ML-r²SCAN+rVV10 with HSE06 band edges gives cubic PbSe(110) on rhombohedral Sr2NI(10-14) a valence offset (film less substrate) of 0.42 eV.

ML-HSE06 gives rhombohedral Sn5O(PO4)6 in R-3, no. 148 an estimated band gap of 5.32 eV.

ML-r²SCAN+rVV10 gives glassy lanthanum silicon zirconium oxynitride (La0.4Si0.37Zr0.23O1.265N0.357) (remark: a learned potential made the glass) a density of 5.02 g/cm³.

ML-r2SCAN predicts that orthorhombic Ba2Li2CrSn2Os in Fmm2, no. 42 has a shear modulus of 19.5 GPa.

ML-r2SCAN gives VNi2Ga on top of β-Ga2O3(100) an interface energy of 1.43 J/m².

ML-r2SCAN predicts that the (100) surface of tetragonal La4Zr7Al3N7 in P4mm, no. 99 has a work function of 2.91 eV.

ML-r2SCAN gives monoclinic Ag5Nb2O8 in C2/c, no. 15 a shear modulus of 17.1 GPa.

ML-r²SCAN+rVV10 gives R-3m Ba3As2O8(01-12) on R-3c Cr2O3(01-12) (remark: this method failed a lab check) a work of separation of 1.14 J/m².

ML-r2SCAN gives trigonal YCrSbO6 in P-31c, no. 163 a mean linear thermal expansion at 300 K of 5.5 ppm/K.

ML-r2SCAN predicts that amorphous Fe64P20Si16 (remark: a learned potential made the glass) has a formation energy of -0.14 eV/atom.

ML-r²SCAN+rVV10 predicts that glassy Ti0.48Al0.29Zr0.23O1.86 (remark: a learned potential made the glass) has a density of 4.16 g/cm³.

ML-r2SCAN predicts that a solid solution of manganese in nickel at a temperature of 500 K has a free energy of segregation to grain boundaries of -0.22 eV.

ML-r²SCAN+rVV10 gives rhombohedral CuSn(H2PO2)6 in R-3, no. 148 a hole mass of 11.8 m_e.

ML-r²SCAN+U gives monoclinic Co2F7 in C2/m, no. 12 a mean electron mass of 20.0 electron masses.

ML-r²SCAN+rVV10 predicts that LaGaWO6 in Pmmn has a shear modulus of 62 GPa.

ML-r2SCAN predicts that triclinic Pd4Ge3P2 in P-1, no. 2 has a bulk modulus of 123 GPa.

ML-r²SCAN+rVV10 predicts that C2/c LuNbO4(010) on R-3m Al4C3(0001), fit 2 (remark: this method failed a lab check) has a work of separation of 0.80 J/m².

ML-r²SCANh predicts that monoclinic Rb2TeO4 in C2/m, no. 12 (remark: without LO-TO splitting) has a top optical phonon of 806 cm⁻¹.

ML-r²SCAN+rVV10 gives amorphous Ta38Hf36Al26 oxide (remark: a learned potential made the glass) a Young's modulus of 123 GPa.

ML-r²SCAN+rVV10 predicts that C17H17B3 in P-1 has an estimated band gap of 3.06 eV.

ML-r²SCAN+rVV10 with HSE06 band edges gives the W(110)/SnO monolayer contact (remark: this method failed a lab check) an electron barrier of 1.75 eV.

ML-RPBE gives the (110) surface of KRb3In8Ag12 in Cmcm an adsorption energy of OH by RPBE of -0.50 eV.

ML-r2SCAN gives the (001) surface of orthorhombic Sr2Ru5B4 in Fmmm, no. 69 a work function of 2.91 eV.

ML-HSE06 + SOC gives the GaAsP (P fraction 0.625)–In0.625Al0.25Ga0.125As0.1875P0.8125 heterointerface grown on GaAs(001) (remark: this method failed a lab check) an electron barrier from the first layer into the second of -0.06 eV.

ML-r2SCAN gives Ca6Sm3Ga2Ag5S16 in P21 a hole mass of 1.16 m_e.

ML-r²SCAN+rVV10 with HSE06 band edges gives a hexagonal Ti2GaC(0001) contact on hexagonal BN(0001) (remark: this method failed a lab check) an electron barrier of 1.89 eV.

ML-r2SCAN gives monoclinic Li2Y3Zr2Ga3S14 in C2/c, no. 15 a hole mass of 1.45 m_e.

ML-r2SCAN predicts that monoclinic Y26Ti24In4Ge3Pd9 in Pm, no. 6 has an estimated band gap of 0.00 eV.

ML-r2SCAN gives tetragonal Ba7CdPd4O16 in I4/mmm, no. 139 an electronic permittivity by r2SCAN of 6.34.

ML-r²SCAN+rVV10 gives the (100) surface of tetragonal Li5Te3 in I4/mcm, no. 140 a surface energy of 0.37 J/m².

an ML model of the study of adsorption in HSE06 (starting from r²SCAN+rVV10's structures) gives the (12-1) surface of triclinic AgRh2F12 in P-1, no. 2 an adsorption energy of CO by HSE06 of -0.48 eV.

ML-r²SCAN with HSE06 band edges gives a Co_i center in monoclinic BiCo3O8 in P21, no. 4 (in the growth that favours it most) (remark: further charges may be stable) a formation energy with Fermi level in mid gap of 1.57 eV.